ML-r2SCAN predicts that NaLi₃Mn₄O₁₆ in Cmcm has a r2SCAN gap without SOC of 1.54 eV.

ML-r2SCAN+rVV10 with HSE06 band edges gives the Na₂PtO₂(001)/Hf₂N₂S(0001) heterointerface a CBO (Na₂PtO₂ relative to Hf₂N₂S) of 1.35 eV.